Predictions of a model fitted to DFT for known or invented materials (not simulated directly)

ML-r²SCAN with HSE06 band edges run on BaC2 [C2/c], interstitial Ba (remark: further charges may be stable) finished: transition level ε(+1/0) measured from the VBM = 3.10 eV
ML-r2SCAN meta-GGA run on Sn3Ir/a-HfSiO4 (remark: a learned potential made the glass; this method failed a lab check) finished: effective gate work function φm,eff = 4.44 eV
an ML model of a learned potential run on melt-quenched amorphous Al-Si-Y-Ti-O (cation ratio Al:Si:Y:Ti = 45:25:23:7) finished: ρ = 3.36 g/cc
ML-r²SCAN+rVV10 run on melt-quenched amorphous silicon-nitrogen-oxygen-hydrogen (66 at.% Si, 27 at.% N, 3 at.% O and 4 at.% H, density 1.671 g/cm³) (remark: a learned potential made the glass) finished: formation energy per atom = -0.27 eV/atom